Values estimated by a neural network for real and hypothetical materials (not simulated directly):

According to ML-r2SCAN with hybrid band edges, a-Si0.8Y0.2O1.9 on SiGe (remark: a learned potential made the glass; this method failed a lab check) has a CBO (barrier for electrons) of 3.17 eV.

At the ML-r2SCAN with hybrid band edges level, amorphous Hf0.7Zr0.3O1.45N0.36 on GaN (remark: a learned potential made the glass; this method failed a lab check) shows a CBO (barrier for electrons) of 1.12 eV.